Estimated by a model fitted to DFT

Task: estimate the estimated r2SCAN+rVV10 result for FeAl3Si2 (001) [Pbcn] grown on RbNdO2 (0001) [R-3m] (remark: this method failed a lab check: work of separation).
Answer: ideal work of separation (W_sep) 0.5 J/m²

Q: What does estimated r2SCAN+rVV10 give for Ir (110) [Fm-3m] grown on TmIn3 (111) [Pm-3m]?
A: The ideal work of separation (W_sep) is 3.9 J/m².

Q: What does estimated r2SCAN+rVV10 give for Pm-3m ScPd3(100) on R-3m CuAlO2(01-12) (remark: this method failed a lab check: work of separation)?
A: The ideal work of separation (W_sep) is 1.7 J/m².

Task: estimate the estimated r2SCAN+rVV10 result for CoGa (110) [Pm-3m] grown on Ag2SO4 (011) [Fddd] (remark: this method failed a lab check: work of separation).
Answer: ideal work of separation (W_sep) 1.4 J/m²

Q: What does estimated r2SCAN+rVV10 give for PtSn (10-10) [P6_3/mmc] grown on Pm (0001) [P6_3/mmc]?
A: The ideal work of separation (W_sep) is 2.8 J/m².

Task: estimate the estimated r2SCAN+rVV10 result for P4/mmm PdHg(101) on Cmcm V2B3(010).
Answer: ideal work of separation (W_sep) 3.1 J/m²

Q: What does estimated r2SCAN+rVV10 give for Pm-3m MgAg(110) on Fd-3m Ag2MoO4(110) (remark: this method failed a lab check: work of separation)?
A: The ideal work of separation (W_sep) is 2.1 J/m².

Task: estimate the estimated r2SCAN+rVV10 result for Pd3S (001) [Cmcm] grown on YCu5 (0001) [P6/mmm].
Answer: ideal work of separation (W_sep) 3.2 J/m²